At the ML-HSE level, the (100) surface of NdYbS3 (Cmcm) (from the bulk band edges) (remark: 4f levels left out) shows an ionization energy of 6.11 eV.
At the ML-r²SCAN level, Li4B9S9 (P-1) shows a predicted band gap of 3.11 eV.
At the ML-r²SCAN level, SiO2/HfO2 (amorphous, oxide dipole layer with Li/Eu = 75/25) (remark: a learned potential made the glass; this method failed a lab check; the HfO2 is largely crystalline) shows a threshold shift of -0.770 V.
At the ML-HSE06+SOC level, the GaAs/InP0.625As0.375 interface, (001) orientation, at the in-plane lattice constant of InP (remark: this method failed a lab check) shows an electron barrier from the first layer into the second of -0.09 eV.
At the ML model of a dielectric-dependent hybrid+SOC level, the CaTiO3/CaTi0.5Zr0.5O3 interface, (001) orientation, at the in-plane lattice constant of K0.5Ag0.5Ta0.75Sb0.25O3 (remark: this method failed a lab check) shows a hole barrier from the first layer into the second of 0.41 eV.
According to ML-r2SCAN+U, Cd3Te2As2C2O15 (P-1) has a mean electron mass of 1.68 m_e.
At the ML-r2SCAN+rVV10 with HSE06 band edges level, InGaO3(0001) covered by AlInN2(010) [wurtzite (10-10)] shows a valence offset (film less substrate) of 1.44 eV.
According to ML-r2SCAN+rVV10, Mo-terminated Mo2B(001) (CuAl2 structure) with a Ta(110) overlayer (remark: this method failed a lab check) has a work of separation of 5.45 J/m².